Within ML-DFT (r2SCAN), Pd4Al3Au2 (C2/m, #12) is found to have a resistivity times mean free path along best axis of 10 ×10⁻¹⁶ Ω m².
Within ML-DFT (r2SCAN), CaPdIrAl2 (P4/nmm) is found to have a resistivity times mean free path along best axis of 13 ×10⁻¹⁶ Ω m².
BaScSb (P4/nmm, #129) was studied in ML-DFT (r2SCAN), where its resistivity times mean free path along best axis equals 37 ×10⁻¹⁶ Ω m².
Within ML-r2SCAN+rVV10, Tm6Te2As2P3 (Cm, #8) is found to have a resistivity times mean free path along best axis of 30 ×10⁻¹⁶ Ω m².